Machine-learning estimates, not calculations

{"formula": "ZrNi3 (10-11) [P63/mmc] on a Mg (10-10) [P63/mmc] substrate", "xc": "estimated r2SCAN+rVV10", "work of separation [J/m²]": 3.4}
{"formula": "V3S (100) [I-42m] on an YGe (010) [Cmcm] substrate", "xc": "estimated r2SCAN+rVV10", "work of separation [J/m²]": 2.7}
{"formula": "V2AlC (0001) [P63/mmc] on a MoSi2 (110) [I4/mmm] substrate", "xc": "estimated r2SCAN+rVV10", "work of separation [J/m²]": 5.1}
{"formula": "CoGa (110) [Pm-3m] on a Rb2SnCl6 (110) [Fm-3m] substrate", "xc": "estimated r2SCAN+rVV10", "remark": "this method failed a lab check: work of separation", "work of separation [J/m²]": 0.4}
{"formula": "I4/mmm HfH2(112) on F-43m YPtSb(110)", "xc": "estimated r2SCAN+rVV10", "remark": "this method failed a lab check: work of separation", "work of separation [J/m²]": 2.6}
{"formula": "Co (100) [Fm-3m] on a PtSn (10-10) [P63/mmc] substrate", "xc": "estimated r2SCAN+rVV10", "work of separation [J/m²]": 2.5}
{"formula": "W (111) [Im-3m] on an Ag2SO4 (001) [Fddd] substrate", "xc": "estimated r2SCAN+rVV10", "remark": "this method failed a lab check: work of separation", "work of separation [J/m²]": 2.4}
{"formula": "PbSe (111) [Fm-3m] on a Cs2TeCl6 (111) [Fm-3m] substrate", "xc": "estimated r2SCAN+rVV10", "work of separation [J/m²]": 0.2}
{"formula": "LaAsTe (001) [Pnma] on a NdS2 (100) [P21/c] substrate", "xc": "estimated r2SCAN+rVV10", "work of separation [J/m²]": 1.1}
{"formula": "P3m1 CuScS2(11-20) on Fm-3m HfO2(111)", "xc": "estimated r2SCAN+rVV10", "work of separation [J/m²]": 1}
{"formula": "ZrW2 (110) [Fd-3m] on a LaMg3 (110) [Fm-3m] substrate", "xc": "estimated r2SCAN+rVV10", "work of separation [J/m²]": 3.3}
{"formula": "MgF2 (100) (rutile type)–Zn (0001) interface", "xc": "estimated r2SCAN+rVV10", "remark": "this method failed a lab check: a work of adhesion's change between two substrates", "work of separation [J/m²]": 0.2}
{"formula": "Im-3m Mo(111) on F-43m AlP(111)B", "xc": "estimated r2SCAN+rVV10", "remark": "this method failed a lab check: work of separation", "work of separation [J/m²]": 3.4}
{"formula": "V3Sb (110) [Pm-3n] on a TaIr3 (110) [Pm-3m] substrate", "xc": "estimated r2SCAN+rVV10", "work of separation [J/m²]": 6.9}
{"formula": "YSe (100) [Fm-3m] on a Mo2B (101) [I4/mcm] substrate", "xc": "estimated r2SCAN+rVV10", "work of separation [J/m²]": 2}
{"formula": "SrPd2 (110) [Fd-3m] on an Al (100) [Fm-3m] substrate", "xc": "estimated r2SCAN+rVV10", "work of separation [J/m²]": 2.9}
{"formula": "Fm-3m LuS(100) on Cmcm ZrGe2(021)", "xc": "estimated r2SCAN+rVV10", "work of separation [J/m²]": 1.5}
{"formula": "HfH2 (101) [I4/mmm] on a Ti2AlC (0001) [P63/mmc] substrate", "xc": "estimated r2SCAN+rVV10", "work of separation [J/m²]": 3.3}
{"formula": "R-3m Sb(0001) on Pm-3m PrB6(111)", "xc": "estimated r2SCAN+rVV10", "work of separation [J/m²]": 0.5}
{"formula": "TiB (101) [Pnma] on a ScSe (100) [Fm-3m] substrate", "xc": "estimated r2SCAN+rVV10", "work of separation [J/m²]": 2.4}
{"formula": "CoSi2 (111) [Fm-3m] on a GaP (111)A [F-43m] substrate", "xc": "estimated r2SCAN+rVV10", "remark": "this method failed a lab check: work of separation", "work of separation [J/m²]": 1.6}
{"formula": "Fm-3m Co2MnSn(100) on Fm-3m NdSb(100)", "xc": "estimated r2SCAN+rVV10", "work of separation [J/m²]": 2.5}
{"formula": "LaRh2 (110) [Fd-3m] on a Co2FeAl (100) [Fm-3m] substrate", "xc": "estimated r2SCAN+rVV10", "work of separation [J/m²]": 3.5}
{"formula": "TaSe3 (001) [P21/m] on a Co (10-11) [P63/mmc] substrate", "xc": "estimated r2SCAN+rVV10", "work of separation [J/m²]": 1.9}